Surrogate-model predictions

Compound, Space group, Case, Functional, Remark, Result
α-Al2O3, R-3c, Ba-on-Al substitution as a nearest neighbour of Na at a site normally held by Al, ML-estimated HSE06, -, stabilization energy of the pair in Ba_Al(-1) + Na_Al(-2) → Ba_Al–Na_Al(-3) -0.36 eV
Si2N2O, Cmc21, nearest-neighbor pair of a Cr atom at an interstitial site and P substituting for N, ML-estimated HSE06, -, fixed-charge binding energy for P_N(0) + Cr_i(-1) → P_N–Cr_i(-1) 0.95 eV
rutile TiO2, -, C on Ti's site next to Re on Ti's site, estimated HSE06, shallow levels aren't counted, position of the +5/+4 level above the VBM 0.16 eV
monoclinic ZrO2, P21/c, Nb occupying one Zr site next to Zr on the O sublattice, ML-HSE06, -, binding energy (positive if they attract) (Fermi level at the conduction band's bottom) 0.97 eV
HfZrO4, Pc, "nearest-neighbor pair of In in place of one Hf atom and an In atom occupying a Hf site, an ordered alloy", estimated HSE06, -, binding energy (positive if they attract) (In_Hf(0) + In_Hf(0) → In_Hf–In_Hf(0)) 0.91 eV
diamond (C), -, Be at a C site next to Na at a C site, ML-HSE06, -, binding energy (positive if they attract) (Be_C(-1) + Na_C(-1) → Be_C–Na_C(-2)) 4.3 eV
rutile GeO2, -, O replacing a Ge atom next to a V_O vacancy, ML-predicted HSE06, -, complex binding energy for total charge -1 2.53 eV
germanium, -, B_Ge-Be_i complex, surrogate HSE06, -, binding energy associated with B_Ge(-1) + Be_i(+2) → B_Ge–Be_i(+1) 0.78 eV
SiC, F-43m, "mobile interstitial Cl in charge state +3, 3C", surrogate HSE06, -, rate-limiting migration barrier 2.73 eV
wurtzite BeO, -, Be-site Hf with an adjacent Be vacancy with charge 0, ML-estimated HSE06, -, diffusion barrier 2.49 eV
HfSiO4, -, "+1 state of interstitial Ni atoms, zircon-type", ML-r2SCAN, -, migration enthalpy 0.45 eV
monoclinic HfO2, -, single O vacancy and Br substituting for O on neighbouring sites, estimated HSE06, -, stabilization energy of the pair in Br_O(+1) + v_O(+2) → Br_O–v_O(+3) 0.57 eV
wurtzite ZnO, P63mc, Zr on Zn's site next to interstitial Zn, ML-predicted HSE06, shallow levels aren't counted, transition level above valence band (+4/+2) 1.97 eV
rutile SnO2, -, C_int [-2], ML-predicted r2SCAN, -, energy barrier for diffusion (excluding formation) 1.46 eV
silicon, -, one Cr atom in an interstitial position in the first coordination shell of an interstitial O atom, surrogate HSE06, -, binding energy of the complex formed via Cr_i(0) + O_i(0) → Cr_i–O_i(0) 0.55 eV
bixbyite In2O3, Ia-3, Cl interstitial adjacent to the Zr_In substitutional defect, estimated HSE06, -, neutral complex dissociation energy -0.17 eV
α-quartz SiO2, -, Te_O substitutional defect adjacent to the Si monovacancy, surrogate HSE06, -, binding energy (positive if they attract) (Te_O(0) + v_Si(0) → Te_O–v_Si(0)) 8.18 eV
hexagonal La2O3, P-3m1, first-neighbour pair formed by the P-on-O substitution and an extra H atom between lattice sites, estimated HSE06, shallow levels aren't counted, ε(+6/+4) referenced to the valence band edge 1.93 eV
cubic BN, -, sodium on the boron site paired with an antimony atom occupying a boron site, surrogate HSE06, -, charge-conserving binding energy for Na_B(-2) + Sb_B(0) → Na_B–Sb_B(-2) 0.85 eV
BAs, -, "interstitially diffusing Cr in charge state 0, zinc-blende", ML-estimated HSE06, -, migration enthalpy 2.31 eV
β-Si3N4, -, Ca_Si substitutional defect paired with Mg at a site normally held by Si at nearest-neighbour distance, ML-predicted HSE06, -, pair binding energy (Ca_Si(-1) + Mg_Si(-2) → Ca_Si–Mg_Si(-3)) -0.55 eV
cubic Y2O3, Ia-3, B at a site normally held by Y next to one Cl atom in place of a host O atom, ML-HSE06, -, binding energy (positive if they attract) (B_Y(0) + Cl_O(+1) → B_Y–Cl_O(+1)) 1.57 eV
GaP, -, "Ta(Ga) diffusing via V(Ga) carrying total charge -1, zinc-blende", ML-estimated r2SCAN, -, migration barrier 2.17 eV
InGaAs2, P-4m2, "Pd migration by the interstitial mechanism, ordered zinc-blende, charge +1", ML-estimated r2SCAN, -, diffusion barrier 0.28 eV